According to ML-r²SCAN, W3Au2Si6 [Immm] has a predicted electronic band gap of 0.0 eV.
According to ML-r²SCAN+rVV10, amorphous Si69La20Al11 oxide (remark: a learned potential made the glass) has a ΔE_form of -3.2 eV/atom.
At the ML-GGA-PBEsol level, the (112) surface of Ti3Hf2N [#71] shows a work function φ of 4.1 eV.
According to ML-r²SCAN+rVV10, CoAl(110) on HfSiO4(101) (zircon structure) (remark: this method failed a lab check) has an ideal work of separation of 1.4 J/m².
According to ML-r²SCAN, LaAl3Zn2P4S2 [P2] has an electronic dielectric constant of 7.7.
At the ML-r²SCAN+rVV10 level, the (102) surface of Ca4Te3Se [#121] shows an E_vac − E_VBM of 5.3 eV.
At the ML-DD-RSH-CAM level, interstitial N in La4N2S3 [C2/c] (remark: further charges may be stable) shows an acceptor ionization energy (0/-) of 2.0 eV.
According to ML-r²SCAN, SrZn2GaSi [Imm2] has an unscreened plasma frequency of 4.6 eV.
According to ML-r²SCAN+rVV10, tetragonal AlGaAs2(112) [zincblende (110)] with a hexagonal Co(0001) overlayer (remark: this method failed a lab check) has an ideal work of separation of 2.1 J/m².
At the ML-r²SCAN+rVV10 with HSE06 band edges level, a Zn(0001) coating on CaWO4(112) shows a φ_Bn of 1.2 eV.
At the ML model of a dielectric-dependent hybrid+SOC level, β-AlIn0.25Ga0.75O3/β-Ga2O3 on β-Al1.25In0.25Ga0.5O3(010) (remark: this method failed a lab check) shows an E_c(second layer) - E_c(first layer) of -0.6 eV.
According to ML-r²SCAN, SiO2/HfO2 (amorphous, oxide dipole layer with Ta/Lu = 75/25) (remark: a learned potential made the glass; this method failed a lab check; the HfO2 is largely crystalline) has a V_t shift of -0.08 V.
At the ML-r²SCAN+rVV10 level, the V_Al× defect in Sr2YAlTe5 [#36] (Al-rich conditions) shows a formation energy E_f of 3.1 eV.
According to ML-r²SCAN, MgRhNiZn [#119] has a shear modulus μ of 63 GPa.
According to ML-HSE, Al on Zn's site in ZnAl2O4 [Fd-3m] (remark: further charges may be stable) has a (+/0) charge transition level above the VBM of 6.1 eV.
According to ML-GGA-PBEsol, the (101) surface of RhPt3Hg4 [#123] has a work function φ of 4.8 eV.
According to ML-r²SCAN, the (10-1) surface of AuSc31Se32S16 [C2/m] has an E_vac − E_VBM of 5.8 eV.
At the ML model of the study of a defect (r²SCAN+rVV10, against HSE06's band edges) level, the S_N defect in N [#166] (remark: further charges may be stable) shows a ΔH_f of the defect at E_F = E_VBM + E_g/2 in its most favorable growth limit of 2.7 eV.
According to ML-r²SCAN+U, Mn2Si2O7 [#12] (300 K) has a lattice thermal conductivity κ_l in the absence of isotopic disorder of 7 W/mK.
At the ML-r²SCAN level, amorphous H55Ga29P16 oxide (remark: a learned potential made the glass) shows a low-frequency dielectric constant of 6.5.
According to ML-r²SCAN+rVV10, InAl2P3 [#156] (temperature: 300) has a Tr(κ_L)/3 of the isotopically pure material at 300 K (BTE, r2SCAN functional) of 37 W/mK.
At the ML-r²SCAN level, Tl2WO4 [#136] shows a predicted electronic band gap of 3.3 eV.
At the ML-r²SCAN+rVV10 level, an Al3Sc(111) coating on Al-ended Ti3AlC2(0001) (remark: this method failed a lab check) shows an ideal work of separation of 2.4 J/m².
At the ML-r²SCAN level, the crystalline NbRh/a-ZrO2 interface (remark: a learned potential made the glass) shows an ideal work of separation with unrelaxed surfaces of 3.6 J/m².
According to ML-r²SCAN, Cs2Gd4Cu4S9 [#12] (300 K) has a lattice thermal conductivity κ_l in the absence of isotopic disorder of 1.6 W/mK.
At the ML model of a dielectric-dependent hybrid+SOC level, β-In0.5Ga1.5O3/β-AlIn0.25Ga0.75O3 on β-Al0.5Ga1.5O3(010) (remark: this method failed a lab check) shows an E_c(second layer) - E_c(first layer) of 1.2 eV.
At the ML-HSE06+SOC level, SiGe (Ge content 96.875%)/SiGe (Ge content 87.5%), coherently strained to (001)-oriented InAs0.8125Sb0.1875 (remark: this method failed a lab check) shows an E_c(second layer) - E_c(first layer) of 0.1 eV.
According to ML-r²SCAN+rVV10, Tl(0001) on BN(0001) (layered boron nitride structure) (remark: this method failed a lab check) has an ideal work of separation of 0.3 J/m².
According to ML-r²SCAN with HSE06's shift, glassy Al0.8Ta0.2O1.7 (remark: a learned potential made the glass; this method failed a lab check) has a predicted Tauc gap of 5.1 eV.
According to ML-r²SCAN+rVV10, Ra3SiS5 [#62] (remark: without LO-TO splitting) has a top zone-centre optical mode of 559 cm^-1.
According to ML-r²SCAN+rVV10, Fr2AsCl5 [#107] has a predicted electronic band gap of 3.5 eV.
According to ML-r²SCAN+rVV10, Fe2Ge4Te6PtSe9 [#4] has a shear modulus μ of 15 GPa.